Estimates for ideal, clean interfaces

ML-predicted r²SCAN+rVV10 run on Sr2B2O5(001) [P21/c] on top of GdGaO3(001) [Pnma] finished: work of separation (WoS) = 1.86 J m⁻²
ML-predicted r²SCAN+rVV10 run on KCl(100) [Fm-3m] on top of CuPN2(101) [I-42d] finished: work of separation (WoS) = 0.91 J m⁻²
ML-predicted r²SCAN+rVV10 run on Nb2GaC(0001) [P63/mmc] on top of Mg2PN3(100) [Cmc21] (remark: this method failed a lab check: work of separation) finished: work of separation (WoS) = 1.75 J m⁻²
ML-predicted r²SCAN+rVV10 run on Pm-3m YAg(100) on I4/mcm Ta2B(001) finished: work of separation (WoS) = 3.38 J m⁻²
ML-predicted r²SCAN+rVV10 run on Al3Sc(111)/WSi2(101) (remark: this method has passed no lab check, and failed one on pairs that react) finished: interfacial cleavage energy = 2.73 J m⁻²
ML-predicted r²SCAN+rVV10 run on ZrTe(10-10) [P-6m2] on top of Cu3TaS4(110) [P-43m] (remark: this method failed a lab check: work of separation) finished: work of separation (WoS) = 0.51 J m⁻²
ML-predicted r²SCAN+rVV10 run on Fm-3m RbCl(100) on I4/mmm Ba4As2O(001) finished: work of separation (WoS) = 0.34 J m⁻²
ML-predicted r²SCAN+rVV10 run on SrZrN2(10-14) [R-3m] on top of Li2PdO2(011) [Immm] finished: work of separation (WoS) = 0.77 J m⁻²
ML-predicted r²SCAN+rVV10 run on MnPt(001) [P4/mmm] on top of Cu2ZnSnS4(100) [I-4] (remark: this method failed a lab check: work of separation) finished: work of separation (WoS) = 2.4 J m⁻²
ML-predicted r²SCAN+rVV10 run on Co2MnGa(111) [Fm-3m] on top of Y3Ge4(001) [Cmcm] finished: work of separation (WoS) = 3.37 J m⁻²
ML-predicted r²SCAN+rVV10 run on ZrRh3(100) [Pm-3m] on top of NdHg(110) [Pm-3m] finished: work of separation (WoS) = 3.62 J m⁻²
ML-predicted r²SCAN+rVV10 run on PtTe(0001) [R-3m] on top of Nb3B4(001) [Immm] finished: work of separation (WoS) = 2.32 J m⁻²
ML-predicted r²SCAN+rVV10 run on NbP(001) [I41md] on top of SiC(100) [F-43m] (remark: this method failed a lab check: work of separation) finished: work of separation (WoS) = 5.33 J m⁻²
ML-predicted r²SCAN+rVV10 run on P4/mmm FePt(101) on P63/mmc MoTe2(0001) (remark: this method failed a lab check: work of separation) finished: work of separation (WoS) = 1.1 J m⁻²
ML-predicted r²SCAN+rVV10 run on Nb(110) [Im-3m] on top of Na2O(111) [Fm-3m] (remark: this method failed a lab check: work of separation) finished: work of separation (WoS) = 0.42 J m⁻²
ML-predicted r²SCAN+rVV10 run on Fm-3m Au(100) on P4/nmm LaCuOSe(101) (remark: this method failed a lab check: work of separation) finished: work of separation (WoS) = 1.05 J m⁻²
ML-predicted r²SCAN+rVV10 run on P-6m2 MoC(10-10) on R-3m NaYS2(10-11) (remark: this method failed a lab check: work of separation) finished: work of separation (WoS) = 0.46 J m⁻²
ML-predicted r²SCAN+rVV10 run on Hf5Al3N(10-10) [P63/mcm] on top of ScAl3(100) [Pm-3m] finished: work of separation (WoS) = 2.82 J m⁻²
ML-predicted r²SCAN+rVV10 run on TmTl(111) [Pm-3m] on top of Nb5N6(0001) [P63/mcm] finished: work of separation (WoS) = 3.03 J m⁻²
ML-predicted r²SCAN+rVV10 run on FePt(100) [P4/mmm] on top of LiZn(110) [Fd-3m] finished: work of separation (WoS) = 3.13 J m⁻²
ML-predicted r²SCAN+rVV10 run on LaOBr(001) [P4/nmm] on top of CuGaTe2(110) [I-42d] finished: work of separation (WoS) = 0.21 J m⁻²
ML-predicted r²SCAN+rVV10 run on Au(111) on NaCl(001) (rock salt structure) (remark: this method failed a lab check: a work of adhesion's change between two substrates) finished: interfacial cleavage energy = 0.41 J m⁻²
ML-predicted r²SCAN+rVV10 run on Sb(0001)/LaInO3(001) (remark: this method failed a lab check: a work of adhesion's change between two substrates) finished: interfacial cleavage energy = 0.49 J m⁻²
ML-predicted r²SCAN+rVV10 run on Pa(110) [I4/mmm] on top of Co2Si(001) [Pnma] finished: work of separation (WoS) = 4.59 J m⁻²
ML-predicted r²SCAN+rVV10 run on GeO2(101) [P42/mnm] on top of RbH(100) [Fm-3m] finished: work of separation (WoS) = 0.63 J m⁻²
ML-predicted r²SCAN+rVV10 run on LaPt2(110) [Fd-3m] on top of HoMg(100) [Pm-3m] finished: work of separation (WoS) = 3.18 J m⁻²
ML-predicted r²SCAN+rVV10 run on PtSb(10-10) [P63/mmc] on top of Sb2Se3(100) [Pnma] (remark: this method failed a lab check: work of separation) finished: work of separation (WoS) = 0.31 J m⁻²
ML-predicted r²SCAN+rVV10 run on Pnma SrRuO3(100) on P63/mmc Nb2GaC(0001) finished: work of separation (WoS) = 3.71 J m⁻²
ML-predicted r²SCAN+rVV10 run on P6422 TaSi2(0001) on P42/mnm MoO2(101) finished: work of separation (WoS) = 2.9 J m⁻²
ML-predicted r²SCAN+rVV10 run on Ca(111)/TaSi2(10−11) (remark: this method has passed no lab check, and failed one on pairs that react) finished: interfacial cleavage energy = 2.12 J m⁻²
ML-predicted r²SCAN+rVV10 run on ZrN(100) [Fm-3m] on top of KBr(100) [Fm-3m] (remark: this method failed a lab check: work of separation) finished: work of separation (WoS) = 0.45 J m⁻²
ML-predicted r²SCAN+rVV10 run on Au(111) [Fm-3m] on top of IrGe(001) [Pnma] finished: work of separation (WoS) = 2.19 J m⁻²